Surrogate-model predictions

At the ML-predicted r2SCAN+rVV10 level, the Pd2Ge (10-10)/Cu3NbS4 (100) interface (remark: this method failed a lab check: work of separation) shows a W_sep of 1.31 J m-2. At the ML-predicted r2SCAN+rVV10 level, the Ru (0001)/Hf5Te4 (110) interface shows a W_sep of 2.48 J m-2. According to ML-predicted r2SCAN+rVV10, the Mg (0001)/B13C2 (01-12) interface has a W_sep of 2.74 J m-2. According to ML-predicted r2SCAN+rVV10, the HoRh (100)/MgWO4 (010) interface (remark: this method failed a lab check: work of separation) has a W_sep of 1.94 J m-2. According to ML-predicted r2SCAN+rVV10, the Hf2Si (101)/VH2 (111) interface has a W_sep of 2.72 J m-2. At the ML-predicted r2SCAN+rVV10 level, the ZrGe2 (010)/PtIn2 (110) interface shows a W_sep of 2.13 J m-2. According to ML-predicted r2SCAN+rVV10, the Li3Sb (111)/GaPO4 (0001) interface has a W_sep of 2.61 J m-2. At the ML-predicted r2SCAN+rVV10 level, Co (0001) in contact with HfGeO4 (001) (remark: this method failed a lab check: a work of adhesion's change between two substrates) shows a W_sep of 1.23 J m-2. According to ML-predicted r2SCAN+rVV10, Cmce Ga(100) on F-43m ZnS(111)A (remark: this method failed a lab check: work of separation) has a W_sep of 0.81 J m-2. According to ML-predicted r2SCAN+rVV10, the SnSe2 (0001)/cubic ZnS (111)A interface has a W_sep of 0.28 J m-2. At the ML-predicted r2SCAN+rVV10 level, P312 SrGeTeO6(0001) on Fd-3m Si(111) shows a W_sep of 0.47 J m-2. At the ML-predicted r2SCAN+rVV10 level, the In (001)/CdBr2 (0001) interface (remark: this method failed a lab check: work of separation) shows a W_sep of 0.25 J m-2. According to ML-predicted r2SCAN+rVV10, Ce(001) on SrSnO3(001) (orthorhombic perovskite structure) (remark: this method failed a lab check: a work of adhesion's change between two substrates) has a W_sep of 3.69 J m-2. At the ML-predicted r2SCAN+rVV10 level, the CoSi2 (111)/TaTe2 (20-1) interface shows a W_sep of 0.66 J m-2. At the ML-predicted r2SCAN+rVV10 level, the BP (111)B/V2O5 (001) interface shows a W_sep of 1.43 J m-2. According to ML-predicted r2SCAN+rVV10, the TbMg (100)/SrAgP (10-10) interface (remark: this method failed a lab check: work of separation) has a W_sep of 1.65 J m-2.